{"formula": "Co2Ag5F12", "sg": "No. 12", "xc": "ML-r2SCAN+U", "hole mass [m_e]": 6.5}
{"formula": "TiGaBiO5", "sg": "No. 15", "xc": "ML-DFT (r2SCAN)", "hole mass [m_e]": 1.24}
{"formula": "Li2Rb2GeO4", "sg": "No. 2", "xc": "ML-DFT (r2SCAN)", "hole mass [m_e]": 7.3}
{"formula": "MgGe2F6", "sg": "No. 15", "xc": "ML-r2SCAN+rVV10", "hole mass [m_e]": 3.3}
{"formula": "Cr3Fe3Te2O16", "sg": "No. 1", "xc": "ML-r2SCAN+U", "hole mass [m_e]": 8.0}
{"formula": "Ba5SeO4", "sg": "No. 71", "xc": "ML-r2SCAN+rVV10", "hole mass [m_e]": 0.97}
{"formula": "WNbSrBaO6", "sg": "No. 216", "xc": "ML-DFT (r2SCAN)", "hole mass [m_e]": 1.16}
{"formula": "NaZn3GaSe5", "sg": "P213", "xc": "ML-r2SCAN+rVV10", "hole mass [m_e]": 1.19}
{"formula": "Ca5Te4P4S10", "sg": "No. 120", "xc": "ML-r2SCAN+rVV10", "hole mass [m_e]": 1.86}
{"formula": "CaP4S6", "sg": "No. 4", "xc": "ML-DFT (r2SCAN)", "hole mass [m_e]": 2.39}
{"formula": "CaRb4Br6", "sg": "No. 167", "xc": "ML-r2SCAN+rVV10", "hole mass [m_e]": 9.4}
{"formula": "BiCsCl4", "sg": "No. 15", "xc": "ML-r2SCAN+rVV10", "hole mass [m_e]": 4.1}
{"formula": "MgZrSnO4", "sg": "Pc", "xc": "ML-r2SCAN+rVV10", "hole mass [m_e]": 1.18}
{"formula": "IrSm3O7", "sg": "No. 6", "xc": "ML-DFT (r2SCAN)", "hole mass [m_e]": 6.0}
{"formula": "Sn3VTl4Mn2RbCl18", "sg": "No. 166", "xc": "ML-r2SCAN+U", "hole mass [m_e]": 5.5}
{"formula": "Si4H12O10Sr", "sg": "P-1", "xc": "ML-r2SCAN+rVV10", "hole mass [m_e]": 6.6}
{"formula": "LuAgTe2", "sg": "P3m1", "xc": "ML-DFT (r2SCAN)", "hole mass [m_e]": 0.43}
{"formula": "Cd3BeSr6Ba2O12", "sg": "No. 2", "xc": "ML-DFT (r2SCAN)", "hole mass [m_e]": 3.21}
{"formula": "MgSnTl2O6", "sg": "No. 1", "xc": "ML-r2SCAN+U, averaged at 300 K", "mean hole mass [mₑ]": 3.4}
{"formula": "ScCuCaSrO3S", "sg": "No. 129", "xc": "ML-DFT (r2SCAN)", "hole mass [m_e]": 1.47}
{"formula": "Cr4UMg5Ba2S16", "sg": "No. 15", "xc": "ML-DFT (r2SCAN)", "hole mass [m_e]": 7.2}
{"formula": "Li3Ca2NbO6", "sg": "C2/m", "xc": "ML-DFT (r2SCAN)", "hole mass [m_e]": 2.51}
{"formula": "Mo4UBa2K3O12", "sg": "No. 2", "xc": "ML-r2SCAN+U", "hole mass [m_e]": 3.7}
{"formula": "Sr3K4H10", "sg": "No. 139", "xc": "ML-DFT (r2SCAN)", "hole mass [m_e]": 1.94}
{"formula": "Ca3Mg2Al4Si4P2", "sg": "C2/m", "xc": "ML-DFT (r2SCAN)", "hole mass [m_e]": 0.36}
{"formula": "CsLaSe2O6", "sg": "No. 61", "xc": "ML-DFT (r2SCAN)", "hole mass [m_e]": 4.3}
{"formula": "Zn3Sr2F10", "sg": "No. 12", "xc": "ML-r2SCAN+U", "hole mass [m_e]": 6.3}
{"formula": "ZrPbTl3Te4I", "sg": "No. 14", "xc": "ML-r2SCAN+rVV10", "hole mass [m_e]": 0.33}
{"formula": "MoSn3O6", "sg": "No. 148", "xc": "ML-r2SCAN+U", "hole mass [m_e]": 1.49}
{"formula": "Ti15Gd15NaPO48", "sg": "No. 1", "xc": "ML-r2SCAN+U", "hole mass [m_e]": 16.9}
{"formula": "VCs2F7", "sg": "No. 15", "xc": "ML-DFT (r2SCAN)", "hole mass [m_e]": 22.0}
{"formula": "AgCd2InSe4", "sg": "Cm", "xc": "ML-HSE06 with spin-orbit coupling where it matters, averaged at 300 K, over all directions", "mean hole mass in HSE06 [mₑ]": 0.57}